According to ML-r2SCAN+rVV10 with HSE06 band edges, monoclinic Nb<sub>2</sub>O<sub>5</sub>(111) on top of ZrCl<sub>4</sub>(101) [I4<sub>1</sub>/amd] has a valence band offset ΔE<sub>v</sub> (positive if lower in ZrCl<sub>4</sub>) of -0.35 eV. According to ML-r2SCAN+rVV10 with HSE06 band edges, single-layer WSSe (S side down) in contact with HfSiS (remark: this method failed a lab check) has an n-type SBH of 0.79 eV. According to ML-r2SCAN+rVV10, AlPbIO<sub>6</sub> (No. 149) has an effective mass of holes of 0.77 m_e. At the ML-DFT-r2SCAN level, the (311) face of Th<sub>3</sub>GeBe (No. 65) shows an E<sub>vac</sub> − E<sub>F</sub> of 3.26 eV. At the ML-DFT-r2SCAN level, MgCu<sub>2</sub>/F-terminated diamond(110) shows an interface energy per unit area of -4.08 J m-2. According to ML-DFT-HSE06, Sc<sub>5</sub>Sb<sub>4</sub>As (No. 139) has an estimated electronic band gap of 0.00 eV. According to ML-r2SCAN+rVV10, SiO<sub>2</sub>-HfO<sub>2</sub>-MgO-Al<sub>2</sub>O<sub>3</sub> glass (42.6 mol% HfO<sub>2</sub>, 7.1 mol% MgO and 1.5 mol% Al<sub>2</sub>O<sub>3</sub>, balance SiO<sub>2</sub>) (remark: a learned potential made the glass) has a density of 5.27 g/cm3. At the ML-TASK level, Mg<sub>3</sub>Se<sub>2</sub>S (No. 194) shows an estimated electronic band gap of 4.01 eV. At the ML-DFT-HSE06 level, Si<sub>0.68</sub>Nb<sub>0.32</sub>O<sub>1.71</sub>N<sub>0.3</sub> glass (remark: a learned potential made the glass) shows an estimated E<sub>gap</sub> (incl. tail states) of 3.39 eV. According to ML-r2SCAN+rVV10, cubic SnTe(111) grown on cubic Rb<sub>2</sub>Se(111) (remark: this method failed a lab check) has a work of separation (WoS) of 0.47 J m-2. According to ML-r2SCAN+rVV10, R-3m RbErS2(10-14) on P42/nmc HfO2(101) (remark: this method failed a lab check) has a work of separation (WoS) of 0.86 J m-2. According to ML-r2SCAN+U, VSn<sub>3</sub>Sr<sub>4</sub>O<sub>12</sub> (No. 69) has an estimated electronic band gap of 1.28 eV. At the ML model of the study of adsorption in HSE06 (starting from r2SCAN's structures) level, the (010) face of La<sub>4</sub>SbNSe<sub>2</sub> (No. 63) shows a CO adsorption energy (HSE06) of -1.19 eV. According to ML-r2SCAN+rVV10, the (110) surface of BiScO3 (Pna21) has a surface energy γ of 1.15 J m-2. At the ML-r2SCAN with HSE06's shift level, amorphous Zn43Te31Se26 (remark: a learned potential made the glass; this method failed a lab check) shows an estimated Tauc gap energy E<sub>T</sub> of 1.50 eV. According to ML-HSE06+D3, CdCaP<sub>2</sub>Se<sub>6</sub> (No. 12) has an estimated electronic band gap of 2.54 eV. According to ML-DFT-r2SCAN, Sn<sub>0.43</sub>Zn<sub>0.4</sub>In<sub>0.17</sub>O<sub>1.515</sub> glass (remark: a learned potential made the glass) has a low-frequency dielectric constant of 14.9. At the ML-DFT-r2SCAN level, sodium orthotantalate (No. 76) shows an enthalpy of formation of -2.48 eV/atom. According to ML-DFT-r2SCAN, RhBi/InGaP<sub>2</sub>(001) has an interface energy per unit area of 0.38 J m-2. At the ML-r2SCAN+U level, WMgGdNaO<sub>6</sub> (No. 4) shows an enthalpy of formation of -2.90 eV/atom. According to ML-HSE06 with spin–orbit coupling, the interface of Hg<sub>x</sub>Cd<sub>1−x</sub>S (x = 0.125) with Hg<sub>x</sub>Cd<sub>1−x</sub>S (x = 0.5625) (substrate: Hg<sub>0.125</sub>Cd<sub>0.875</sub>S(001)) (remark: this method failed a lab check) has a valence band offset ΔE<sub>v</sub> (positive if lower in Hg<sub>0.5625</sub>Cd<sub>0.4375</sub>S) of -0.31 eV. According to ML-r2SCAN+rVV10, an Ir(111)/Si-terminated CoSi(111) (FeSi type) stack (remark: this method failed a lab check) has an interfacial cleavage energy of 4.12 J m-2. At the ML-r2SCAN+rVV10 level, P4/nmm SnO(001) on I-4 ZnAl2Te4(100) (remark: this method failed a lab check) shows a work of separation (WoS) of 0.12 J m-2. At the ML-DFT-HSE06 level, interstitial Bi in BiAlSe3 (R3m) (remark: further charges may be stable) shows a trap level E<sub>t</sub> − E<sub>v</sub> (+/0) of 1.45 eV.